According to ML-r2SCAN, AgFe$_{7}$ (No. 65) has an interband ε2 (1 eV) of 24.4. At the ML-r2SCAN+rVV10 level, NiTe$_{8}$Ti$_{3}$ (No. 166) shows a states at Fermi level with spin-orbit coupling of 0.409 per eV per atom. According to ML-r2SCAN, CaP$_{2}$Pd$_{4}$ (No. 65) has a unscreened plasma energy of free electrons of 4.24 eV. At the ML-r2SCAN level, FeCu6Pd (Fm-3m) shows a lead of parallel spins over the best other order of -22 meV per magnetic atom. At the ML-r2SCAN+U level, FeMo$_{5}$O$_{36}$Sm$_{18}$ (No. 147) (remark: 4f moments left out) shows a lead of parallel spins over the best other order of -8 meV per magnetic atom. According to ML-r2SCAN, Ga$_{2}$N$_{2}$NbTi$_{3}$ (No. 156) has an interband ε2 (1 eV) of 32.3. At the ML-r2SCAN level, Mn$_{2}$MoSc (No. 160) shows a resistivity times mean free path along worst axis of 36.0 ×10⁻¹⁶ Ω m². At the ML-r2SCAN level, CaGa$_{5}$Re$_{2}$ (No. 71) shows a permittivity at 633 nm (ε2) of 18.8. According to ML-r2SCAN+rVV10, C$_{7}$H$_{7}$Tc$_{2}$O$_{8}$Pr (No. 2) (remark: 4f levels left out) has a predicted gap slope with log volume of 1.02 eV. According to ML-r2SCAN, Hf$_{3}$Ir$_{4}$Zn (No. 51) has a colour CIELAB (L*) of 74.5. At the ML-r2SCAN+U shifted to the HSE06 gap level, Cu$_{2}$FeIrO$_{4}$ (No. 164) shows a refractive index at 589 nm (along c) of 2.96. At the ML-HSE06 level, Bi$_{16}$Ca$_{7}$GeO$_{48}$Sn$_{8}$ (No. 146) shows a net moment of 0.000 μB per atom. According to ML-r2SCAN+rVV10, U3Ti9Co3Ge2Te24 (Pmma) has a colour CIELAB (L*) of 69.0. According to ML-r2SCAN, As$_{5}$Pr$_{4}$Sb$_{2}$ (No. 164) has a resistivity times mean free path along worst axis of 117 ×10⁻¹⁶ Ω m². At the ML-r2SCAN level, Al$_{9}$BNi$_{4}$Sn (No. 173) shows a volume of 14.5 Å³ per atom. At the ML-r2SCAN and HSE06 level, CuHfF6 (P-1) shows a strongest infrared line of 502 cm-1.